* VNi3–InGaP2(110) interface: ML-r2SCAN with HSE06 band edges (remark: this method failed a lab check) barrier height ΦBn 0.8 eV
* ScH2–H-terminated diamond(110) interface: ML-r2SCAN with HSE06 band edges (remark: this method failed a lab check) barrier height ΦBn 4.8 eV